InGaP (In fraction 0.4375)/GaAs0.625P0.1875Sb0.1875, pseudomorphic on Si(110) was studied in ML-HSE06 + spin-orbit coupling (remark: this method failed a lab check), where its conduction-band offset (GaAs0.625P0.1875Sb0.1875 minus In0.4375Ga0.5625P) equals -0.04 eV.

Within ML-DFT-LDA, TaSc15Ge7C (Aea2, no. 41) is found to have a modulus of rigidity (G) of 62 GPa.

SnFe2NiO6 (Pnnm, no. 58) was studied in ML-r2SCAN meta-GGA, where its incompressibility equals 179 GPa.

a film of cubic VN (100) on benitoite-type BaTiSi3O9 (0001) was studied in ML-r2SCAN+rVV10 with HSE06 band edges (remark: this method failed a lab check), where its electron Schottky barrier equals 1.54 eV.